{"compound": "Cr2GaP", "space_group": "P63cm", "method": "ML-DFT (r2SCAN)", "resistivity times mean free path along worst axis [×10⁻¹⁶ Ω m²]": 73}
{"compound": "Ru3MgZn4", "space_group": "Pmmm", "method": "ML-DFT (r2SCAN)", "cohesive energy [eV/atom]": 3.37}